Surrogate-model predictions for real and hypothetical materials (not first-principles results):

Within ML-DFT-r2SCAN, the (11-20) surface of NiTeF6 (R-3) (from the bulk band edges) is found to have an ionization potential of 7.55 eV.

Within ML-DFT-r2SCAN, the SrSb2O3(PO4)2(11-20) surface (R-3m) (from the bulk band edges) is found to have an ionization potential of 9.20 eV.

Within ML-DFT-HSE06, the BePSe(100) surface (P21/c) (from the bulk band edges) is found to have an ionization potential of 5.74 eV.

Within ML-DFT-r2SCAN, the ordered Cs0.5K0.5Nb3O8(111) surface (P21/c) (from the bulk band edges) is found to have an ionization potential of 7.10 eV.

Within ML-DFT-r2SCAN, the Li4V2Zn5N8(010) surface (Imm2) (from the bulk band edges) is found to have an ionization potential of 4.57 eV.

The (131) surface of Ti2Sn3O10 (Cmmm) (from the bulk band edges) was studied in ML-DFT-r2SCAN, where its ionization potential equals 7.67 eV.

Within ML-DFT-HSE06, the (100) surface of C13H15ClO7 (P1) (from the bulk band edges) is found to have an ionization potential of 6.45 eV.

the Hf3O3N2(110) surface (Cmcm) (from the bulk band edges) was studied in ML-r2SCAN+U, where its ionization potential equals 5.81 eV.

Within ML-DFT-HSE06, the strontium yttrium oxide(100) surface (Fd-3m) (from the bulk band edges) is found to have an ionization potential of 5.61 eV.

Within ML-r2SCAN+rVV10, the TlLuTe2(0001) surface (R-3m) (from the bulk band edges) is found to have an ionization potential of 3.16 eV.

The (100) surface of HoCrO3 (Pnma) (from the bulk band edges) was studied in ML-r2SCAN+U (remark: 4f levels left out), where its ionization potential equals 5.58 eV.

the UTi2NiAs2O13(100) surface (P21/c) (from the bulk band edges) was studied in ML-DFT-r2SCAN, where its ionization potential equals 8.01 eV.

Within ML-DFT-HSE06, the copper silver selenide(210) surface (Pnma) (from the bulk band edges) is found to have an ionization potential of 5.31 eV.

Within ML-DFT-HSE06, the InWO4(111) surface (Cmmm) (from the bulk band edges) is found to have an ionization potential of 5.67 eV.

Within ML-DFT-HSE06, the Ge(SeO3)2(100) surface (P21/c) (from the bulk band edges) is found to have an ionization potential of 9.70 eV.

Within ML-DFT-HSE06, the (110) surface of ZnNi2O3 (P42/mnm) (from the bulk band edges) is found to have an ionization potential of 5.82 eV.

Within ML-DFT-HSE06, the tetragonal samarium vanadate(110) surface (I41/amd) (from the bulk band edges) (remark: 4f levels left out) is found to have an ionization potential of 8.82 eV.

Within ML-DFT-HSE06, the BaZnSe2(102) surface (I-42d) (from the bulk band edges) is found to have an ionization potential of 5.03 eV.

The (100) surface of BaGeS3 (C2/m) (from the bulk band edges) was studied in ML-r2SCAN+rVV10, where its ionization potential equals 5.95 eV.

Within ML-r2SCAN+rVV10, the (012) surface of C6H5AlO6P2 (P21/c) (from the bulk band edges) is found to have an ionization potential of 7.11 eV.

Within ML-DFT-HSE06, the (10-11) surface of Ba3GdCrO6 (R-3c) (from the bulk band edges) is found to have an ionization potential of 3.89 eV.

Within ML-DFT-HSE06, the C15H17N3O2S(10-1) surface (P-1) (from the bulk band edges) is found to have an ionization potential of 5.65 eV.

the RbOH·H2O(110) surface (Cmc21) (from the bulk band edges) was studied in ML-DFT-r2SCAN, where its ionization potential equals 5.30 eV.

the Ni(H2PO2)2(001) surface (P-1) (from the bulk band edges) was studied in ML-DFT-HSE06, where its ionization potential equals 7.17 eV.